Surrogate-model predictions

| compound | functional | remark | work of separation [J/m²] |
|---|---|---|---|
| cubic V3Sb(111)/monoclinic Ag2SiS3(10-1) stack | surrogate r²SCAN+rVV10 | this method failed a lab check: work of separation | 2.2 |
| monoclinic ZnV2O6(001)/rhombohedral AlF3(01-12) stack | surrogate r²SCAN+rVV10 | - | 0.7 |
| tetragonal V8N(100)/monoclinic Ni3Sn4(001) stack | surrogate r²SCAN+rVV10 | - | 3.9 |
| Li(110) on TiSi-ended Ti5Si3(0001) (Mn5Si3 structure) | surrogate r²SCAN+rVV10 | this method has passed no lab check, and failed one on pairs that react | 1.8 |
| cubic ZrIr3(100)/monoclinic Ca3WO6(001) stack | surrogate r²SCAN+rVV10 | this method failed a lab check: work of separation | 2.5 |
| orthorhombic VB(111)/tetragonal Ba2ZrO4(001) stack | surrogate r²SCAN+rVV10 | this method failed a lab check: work of separation | 1.2 |
| Cu(001) on a MoSi-ended Mo3Si(001) substrate | surrogate r²SCAN+rVV10 | this method has passed no lab check, and failed one on pairs that react | 3.4 |
| trigonal SiTe2(10-10)/tetragonal Co2B(101) stack | surrogate r²SCAN+rVV10 | - | 2.5 |
| P6/mmm ZrB2(0001) on I41/a CaZnF4(101) | surrogate r²SCAN+rVV10 | this method failed a lab check: work of separation | 2.6 |
| Sb(0001) on a NaTaO3(120) substrate | surrogate r²SCAN+rVV10 | this method failed a lab check: a work of adhesion's change between two substrates | 0.3 |
| tetragonal ZrH2(101)/orthorhombic Si2N2O(010) stack | surrogate r²SCAN+rVV10 | this method failed a lab check: work of separation | 1.9 |
| P4/mmm TiAl(110) on Cmcm Pd3Te2(110) | surrogate r²SCAN+rVV10 | - | 3.1 |